Machine-learning estimates, not calculations

## orthorhombic AuSn4(001)/cubic thorium mononitride (111) junction
ML-predicted r²SCAN+rVV10 results
W_sep: 2.26 J/m²

## orthorhombic dimolybdenum carbide (101)/orthorhombic zinc silicon nitride (100) junction
ML-predicted r²SCAN+rVV10 results
remark: this method failed a lab check: work of separation
W_sep: 2.58 J/m²

## trigonal aluminum phosphate (10-10)/wurtzite-derived Zn2PN3(100) junction
ML-predicted r²SCAN+rVV10 results
W_sep: 0.54 J/m²

## bcc chromium(110)/orthorhombic titanium digermanide (111) junction
ML-predicted r²SCAN+rVV10 results
W_sep: 3.17 J/m²

## Fm-3m NbC(100) on I4/mmm Ca2ZnN2(001)
ML-predicted r²SCAN+rVV10 results
remark: this method failed a lab check: work of separation
W_sep: 1.02 J/m²

## Im-3m Nb(110) on Pmn21 Ag3PS4(100)
ML-predicted r²SCAN+rVV10 results
remark: this method failed a lab check: work of separation
W_sep: 2.83 J/m²

## L12 ThRh3(110)/hexagonal ruthenium(10-10) junction
ML-predicted r²SCAN+rVV10 results
W_sep: 4.63 J/m²

## lead(111) on top of rutile-structured silica(100)
ML-predicted r²SCAN+rVV10 results
remark: this method failed a lab check: a work of adhesion's change between two substrates
W_sep: 0.37 J/m²

## trigonal Sm2O2Se(01-11)/hexagonal aluminum nitride (10-10) junction
ML-predicted r²SCAN+rVV10 results
W_sep: 1.47 J/m²

## beryllium(0001) on top of Si-terminated titanium silicon carbide (0001)
ML-predicted r²SCAN+rVV10 results
remark: this method has passed no lab check, and failed one on pairs that react
W_sep: 2.56 J/m²

## L12 NbIr3(110)/tantalum nitride (10-11) (P-62m) junction
ML-predicted r²SCAN+rVV10 results
W_sep: 4.19 J/m²

## tetragonal thulium oxyiodide (001)/hexagonal tungsten disulfide (0001) junction
ML-predicted r²SCAN+rVV10 results
W_sep: 0.25 J/m²

## orthorhombic Pd3S(110)/tetragonal copper gallium sulfide (110) junction
ML-predicted r²SCAN+rVV10 results
remark: this method failed a lab check: work of separation
W_sep: 1.38 J/m²

## tetragonal CoGa3(001)/orthorhombic YGe3(010) junction
ML-predicted r²SCAN+rVV10 results
W_sep: 2.47 J/m²

## tetragonal CoPt(001)/fcc aluminum(100) junction
ML-predicted r²SCAN+rVV10 results
W_sep: 5.02 J/m²

## orthorhombic vanadium monoboride (010)/tantalum nitride (10-11) (P-6m2) junction
ML-predicted r²SCAN+rVV10 results
W_sep: 4.6 J/m²

## hexagonal technetium(0001)/rhombohedral PdCoO2(01-15) junction
ML-predicted r²SCAN+rVV10 results
W_sep: 3.53 J/m²

## orthorhombic BaPd(010)/L10 NbIr(110) junction
ML-predicted r²SCAN+rVV10 results
W_sep: 1.91 J/m²

## tetragonal thorium oxysulfide (001)/antifluorite lithium oxide (111) junction
ML-predicted r²SCAN+rVV10 results
W_sep: 0.3 J/m²

## hexagonal molybdenum monocarbide (10-10)/orthorhombic SrCaGe(001) junction
ML-predicted r²SCAN+rVV10 results
remark: this method failed a lab check: work of separation
W_sep: 1.93 J/m²

## tetragonal AgLaOS(001)/cubic barium oxide (100) junction
ML-predicted r²SCAN+rVV10 results
W_sep: 1.51 J/m²

## orthorhombic Cu2SnTe3(121)/rhombohedral zinc hexafluorostannate (01-12) junction
ML-predicted r²SCAN+rVV10 results
remark: this method failed a lab check: work of separation
W_sep: 0.52 J/m²

## Pm-3m Cu3Au(100) on Pmc21 AlGaN2(100) [wurtzite (11-20)]
ML-predicted r²SCAN+rVV10 results
remark: this method failed a lab check: work of separation
W_sep: 2.06 J/m²

## R-3 ZnSnF6(01-12) on Pnma SrCaGe(001)
ML-predicted r²SCAN+rVV10 results
W_sep: 1.74 J/m²